A fitted model's guesses for known or invented materials (not first-principles results).

Within ML-r2SCAN+rVV10, a (210)-oriented surface of C4H8N2O5 (space group Pnma) is found to have an ionization potential of 6.51 eV.
The (10-1) surface of KBO2 (space group Cm) was studied in ML-r2SCAN+rVV10, where its ionization potential equals 4.51 eV.
A (10-14)-oriented surface of RbY2NbO6 (space group R-3) was studied in ML-DFT (r2SCAN), where its ionization potential equals 5.45 eV.
Within ML-DFT (r2SCAN), a (0001)-oriented surface of Li4Sn3O8 (space group R-3m) is found to have an ionization potential of 5.51 eV.
Within ML-DFT (r2SCAN), the (001) surface of Tl2IrNb3O12 (space group P21/c) is found to have an ionization potential of 6.02 eV.
The (10-10) surface of BaZrO3 (space group P63/mmc) was studied in ML-r2SCAN+rVV10, where its ionization potential equals 4.49 eV.
Within ML-r2SCAN+rVV10, the (01-12) surface of GeSi2N4 (space group P-3m1) is found to have an ionization potential of 5.83 eV.
A (100)-oriented surface of Ba2ZnSe3 (space group Imm2) was studied in ML-r2SCAN+rVV10, where its ionization potential equals 4.68 eV.
A (001)-oriented surface of La7Nb3Mo4O30 (space group P-1) was studied in ML-DFT (r2SCAN), where its ionization potential equals 7.29 eV.
Within ML-DFT (r2SCAN), a (01-1)-oriented surface of Sb2Si2O7 (space group P-1) is found to have an ionization potential of 6.55 eV.
A (10-10)-oriented surface of cadmium monoxide (space group P6_3mc) was studied in ML-r2SCAN+U, where its ionization potential equals 5.67 eV.
A (11-20)-oriented surface of Sr3YMgScTe7 (space group R3m) was studied in ML-DFT (r2SCAN), where its ionization potential equals 4.62 eV.
Within ML-r2SCAN+rVV10, a (010)-oriented surface of potassium trivanadate (space group Cmcm) is found to have an ionization potential of 6.23 eV.
A (010)-oriented surface of ordered AgZnGe0.5Si0.5O6As (space group C2/c) was studied in ML-DFT (r2SCAN), where its ionization potential equals 6.21 eV.
Within ML-r2SCAN+rVV10, the (2-1-12) surface of ZrSnGe2Se6 (space group P312) is found to have an ionization potential of 5.42 eV.
Within ML-r2SCAN+rVV10, the (221) surface of BaAl2Te4 (space group P4/nbm) is found to have an ionization potential of 5.40 eV.
Within ML-r2SCAN+rVV10, the (100) surface of InOF (space group C2/m) is found to have an ionization potential of 8.09 eV.
A (132)-oriented surface of Na2B5C2N3 (space group C222_1) was studied in ML-DFT (r2SCAN), where its ionization potential equals 3.34 eV.
Within ML-DFT (r2SCAN), a (10-11)-oriented surface of tristrontium tellurate (space group P6_3/m) is found to have an ionization potential of 4.23 eV.
Within ML-r2SCAN+U, the (10-10) surface of WO3 (space group P31c) is found to have an ionization potential of 8.59 eV.
A (131)-oriented surface of NaCo5S8 (space group C2/m) was studied in ML-DFT (r2SCAN), where its ionization potential equals 5.22 eV.
A (001)-oriented surface of Mn5TeCl9 (space group P2_1/c) was studied in ML-r2SCAN+rVV10, where its ionization potential equals 5.83 eV.
The (010) surface of Sr2Cl3F13 (space group P-1) was studied in ML-DFT (r2SCAN), where its ionization potential equals 8.37 eV.
The (210) surface of Pr3NS3 (space group Pnma) was studied in ML-DFT (r2SCAN) (remark: 4f levels left out), where its ionization potential equals 4.83 eV.
The (001) surface of SrMgHf2S6 (space group C2/m) was studied in ML-r2SCAN+rVV10, where its ionization potential equals 3.95 eV.
The (110) surface of Nb2Ge3Se8 (space group Pbam) was studied in ML-DFT (r2SCAN), where its ionization potential equals 5.22 eV.
A (001)-oriented surface of In5BiSe6S3N (space group C2/m) was studied in ML-r2SCAN+rVV10, where its ionization potential equals 6.01 eV.
A (0001)-oriented surface of Li2Pb5Ca10Si4S18 (space group R-3m) was studied in ML-r2SCAN+rVV10, where its ionization potential equals 4.19 eV.
A (211)-oriented surface of RbGe4BSe10 (space group I-4) was studied in ML-r2SCAN+rVV10, where its ionization potential equals 5.33 eV.
The (010) surface of NaLaTa2O7 (space group Imma) was studied in ML-DFT (r2SCAN), where its ionization potential equals 5.74 eV.
The (11-2) surface of Ba2In7Si2N11 (space group P-1) was studied in ML-DFT (r2SCAN), where its ionization potential equals 4.07 eV.
Within ML-DFT (r2SCAN), a (0001)-oriented surface of Tl2CuZnScSe4 (space group R3m) is found to have an ionization potential of 3.56 eV.